Estimated by a model fitted to DFT

4H-silicon carbide (P6₃mc, #186), arsenic diffusing interstitially, q=0 by ML-estimated r2SCAN -> migration barrier 1.67 eV
monoclinic hafnium oxide (P2₁/c, #14), indium diffusing interstitially, q=+3 by ML-estimated r2SCAN -> migration barrier 2.34 eV
alpha-alumina (R3̄c, #167), defect pair of substitutional arsenic on the oxygen site and an interstitial lithium atom by ML-predicted HSE06 -> pairing energy (positive means attraction) for (As_O–Liᵢ)³⁺ formed from As_O²⁺ + Liᵢ¹⁺ -0.34 eV
beta-Ga2O3 (C2/m), Be on Ga's site next to Mo on Ga's site by ML-HSE06 (remark: shallow levels aren't counted) -> E(0/1-) - E_VBM 3.6 eV
wurtzite AlN (P63mc), Be on Al's site next to Re on Al's site by surrogate HSE06 -> pairing energy (positive means attraction) for neutral defects 3.01 eV